Estimated by a model fitted to DFT

## monoclinic HfO2 [P21/c], Cu_i interstitial paired with interstitial fluorine
surrogate HSE06 results
remark: shallow levels aren't counted
(0/-2) level measured from the valence band maximum: 5.06 eV